Properties predicted by machine learning for materials that may not exist (not calculations):

formula; symmetry; case; functional; remark; result
Fe5Ge2P2O14; P2_1/m; -; ML-r²SCAN+U; -; elastic shear modulus 41 GPa
TiNiRhGa; P6/m; -; ML-DFT (r2SCAN); -; elastic shear modulus 70 GPa
beta-calcium metal; -; Se at infinite dilution; ML-DFT (r2SCAN); -; solution energy relative to the elemental solute -2.7 eV
amorphous Fe–La–Si (57 at.% Fe, 27 at.% La and 16 at.% Si); -; -; ML-DFT (r2SCAN); a learned potential made the glass; mass density ρm 6.5 g/cm3
amorphous La35Si33Y32 oxide; -; -; an ML model of a learned potential; -; ρ_mass 4.9 g/cm3
(101)-oriented CuPdO2 surface; Pmmm; -; ML-DFT (r2SCAN); -; surface energy γ 1.0 J m-2
MgBe3S4; P-43m; -; ML-DFT (r2SCAN); -; ε∞ (r2SCAN) 4.6
MnSb4S5; Cm; pair of Sb_S and S_Sb antisite defects, charge: 0; ML-r²SCAN+rVV10; -; ΔE for site exchange of a nearby atom pair 1.3 eV
Ge6C2Cl3F17; P2_13; -; ML-r²SCAN+rVV10; -; effective mass (holes) 33 mₑ
tetragonal Ag2BaGeS4(110) covered by cubic GaSb(110); -; -; ML-r²SCAN+rVV10 with HSE06 band edges; -; valence band discontinuity ΔEv (positive if higher in GaSb) 0.7 eV
SrBe(PO4)F; P2_1/c; -; ML-DFT (r2SCAN); -; ion-clamped dielectric constant 2.6
K2Ta2O5; P4/mmm; -; ML-r²SCAN+U; -; enthalpy of formation -2.7 eV/atom
HfIr on amorphous HfO2 with 2 O/nm² between them; -; -; ML-DFT (r2SCAN); a learned potential made the glass; unrelaxed work of adhesion 4.1 J m-2
amorphous Si0.6B0.4O1.8 on GaSb; -; -; ML-r²SCAN with hybrid band edges; "a learned potential made the glass; this method failed a lab check"; conduction band discontinuity ΔEc (positive if higher in Si0.6B0.4O1.8) 4.1 eV
bcc columbium; -; Hf at infinite dilution; ML-DFT (r2SCAN); -; solution energy relative to the elemental solute 0.3 eV
Fe2C; P-1; -; ML-DFT (r2SCAN); -; plasma frequency ωp 3.4 eV
Ta7MoN8; I4_132; -; ML-DFT (r2SCAN); -; plasma frequency ωp 3.3 eV
Hg solute in Mo at 800 K; -; -; ML-DFT (r2SCAN); -; free energy of grain boundary segregation -1.3 eV
Re(0001)/ML α-In2Se3 (tetrahedral In down); -; -; ML-r²SCAN+rVV10 with HSE06 band edges; this method failed a lab check; Schottky barrier height for electrons 0.1 eV
BaSrCu2S3; Pnma; -; ML-hybrid DFT (HSE06); -; estimated Eg 2.3 eV
amorphous Al0.9Hf0.1B1.55/GaN interface; -; -; ML-r²SCAN with hybrid band edges; "a learned potential made the glass; this method failed a lab check"; conduction band discontinuity ΔEc (positive if higher in Al0.9Hf0.1B1.55) 1.1 eV
amorphous B72Ga15Ca13 oxide; -; -; ML-r²SCAN with HSE06's shift; "a learned potential made the glass; this method failed a lab check"; estimated Tauc gap 6.3 eV
ScAlGa8Sb8As2; F-43m; -; ML-r²SCAN+rVV10; -; average linear thermal expansivity at room temperature 6 ×10⁻⁶ K⁻¹
HgGa4Sb4Te; R3m; Ni atom occupying a Hg lattice site; ML-DD-RSH-CAM; further charges may be stable; (0/-1) defect level above the top of the valence band 0.4 eV